Estimated by a model fitted to DFT

Formula & Symmetry & Case & Functional & Migration barrier [eV] \\
\hline
Ge & - & interstitial vanadium diffusion, neutral & ML-r²SCAN & 0.9 \\
4H-SiC & P6_3mc & C-vacancy-assisted migration of C-site Ti, +1 charge state & estimated r²SCAN & 5.44 \\
CdTe & - & Ti_{i} migration, +4 charge state & ML-estimated r²SCAN & 1.35 \\
garnet Y3Al5O12 & Ia-3d & Ta_{i} migration, +2 charge state & ML-r²SCAN & 1.44 \\
ZnTe & - & Zn-vacancy-assisted migration of Zn-site Ti, neutral & ML-predicted r²SCAN & 1.4 \\
hexagonal La2O3 & P-3m1 & Zr_{i} migration, +4 charge state & ML-predicted HSE & 1.76 \\
ZnO & - & Cu_{i} migration, +2 charge state & surrogate HSE & 0.7 \\
Al2O3 & R-3c & Nb migration by the interstitial mechanism, corundum, charge +2 & ML-estimated r²SCAN & 3.1 \\
HfO2 & P21/c & Si migration by the interstitial mechanism, monoclinic, charge 0 & ML-predicted r²SCAN & 2.3 \\
monoclinic ZrO2 & P2_1/c & Ta_{i} migration, +4 charge state & surrogate HSE & 2.3 \\
AlAs & F-43m & Ni migration by the interstitial mechanism, zinc-blende, charge +2 & ML-estimated r²SCAN & 0.79 \\
wurtzite BeO & P6_3mc & O-vacancy-assisted migration of O-site Cl, +1 charge state & estimated HSE & 5.12 \\